Neural-network predictions

| crystal | functional | remark | work of separation with slabs frozen at the interface geometry [J m⁻²] |
|---|---|---|---|
| BiNi on amorphous HfSiO4 | ML-r2SCAN | a learned potential made the glass | 0.08 |
| amorphous HfSiO$_{4}$/AlV interface | ML-r2SCAN | a learned potential made the glass | 1.08 |
| amorphous HfO$_{2}$/crystalline Nb$_{3}$TiN$_{4}$ interface | ML-r2SCAN | a learned potential made the glass | 1.95 |
| amorphous ZrO$_{2}$/Ca$_{3}$Rh interface | ML-r2SCAN | a learned potential made the glass | 3.03 |
| crystalline W3Nb on amorphous Al2O3 with 7 O/nm² between them | ML-r2SCAN | a learned potential made the glass | 1.85 |
| amorphous ZrO$_{2}$/crystalline WYTa$_{2}$ interface | ML-r2SCAN | a learned potential made the glass | 4.03 |
| amorphous HfO$_{2}$/Nb$_{3}$Mo interface | ML-r2SCAN | a learned potential made the glass | 3.03 |
| amorphous HfO$_{2}$/largely disordered LaRe interface | ML-r2SCAN | a learned potential made the glass | 3.54 |
| amorphous HfO$_{2}$/largely disordered RuBa interface, with 4.5 O/nm² at the interface | ML-r2SCAN | a learned potential made the glass | 2.70 |
| crystalline Zn on amorphous Al2O3 | ML-r2SCAN | a learned potential made the glass | 0.62 |
| largely disordered RuSr on amorphous HfO2 with 7 O/nm² between them | ML-r2SCAN | a learned potential made the glass | 3.07 |
| amorphous SiO$_{2}$/LaY interface | ML-r2SCAN | a learned potential made the glass | 3.21 |
| PtSr on amorphous Al2O3 with 4.5 O/nm² between them | ML-r2SCAN | a learned potential made the glass | 2.38 |
| crystalline Al3Ti on amorphous Al2O3 with 2 O/nm² between them | ML-r2SCAN | a learned potential made the glass | 1.90 |
| amorphous HfO$_{2}$/crystalline Zr$_{3}$IrN$_{4}$ interface, with 7 O/nm² at the interface | ML-r2SCAN | a learned potential made the glass | 4.45 |
| amorphous Al$_{2}$O$_{3}$/Y$_{3}$Ba interface | ML-r2SCAN | a learned potential made the glass | 3.04 |
| PtTc3 on amorphous HfSiO4 | ML-r2SCAN | a learned potential made the glass | 1.30 |
| amorphous ZrO$_{2}$/GaZr$_{3}$ interface | ML-r2SCAN | a learned potential made the glass | 3.76 |
| amorphous HfSiO$_{4}$/VZr interface, with 2 O/nm² at the interface | ML-r2SCAN | a learned potential made the glass | 2.55 |
| amorphous SiO$_{2}$/crystalline MoOs interface | ML-r2SCAN | a learned potential made the glass | 1.56 |
| amorphous SiO$_{2}$/AlSi interface | ML-r2SCAN | a learned potential made the glass | 1.12 |
| amorphous Al$_{2}$O$_{3}$/crystalline WZn interface | ML-r2SCAN | a learned potential made the glass | 2.05 |
| Zr3Nb on amorphous SiO2 | ML-r2SCAN | a learned potential made the glass | 3.11 |
| Zn3Ti on amorphous HfO2 | ML-r2SCAN | a learned potential made the glass | 1.88 |